Estimated by a model fitted to DFT

[surrogate DFT-HSE06] diamond (carbon), aluminum-cobalt pair (Al_C–Coᵢ): pair binding energy (positive = bound) for Fermi energy at mid-gap = 1.54 eV
[ML-predicted DFT-HSE06] alpha-quartz silica (space group P3₂21, #154), sulfur-antimony pair (S_O–Sb_Si): pair binding energy (positive = bound) for S_O[+2] + Sb_Si[+1] -> (S_O-Sb_Si)[+3] = -0.49 eV
[ML-DFT-HSE06] C-type yttrium oxide, tungsten-zinc pair (W_Y–Zn_Y): pair binding energy (positive = bound) for W_Y[−1] + Zn_Y[−1] -> (W_Y-Zn_Y)[−2] = 0.53 eV
[estimated DFT-HSE06] alpha-Al2O3 (space group R-3c), As on O's site next to Mg on Al's site: pair binding energy (positive = bound) for As_O[+4] + Mg_Al[0] -> (As_O-Mg_Al)[+4] = 3.01 eV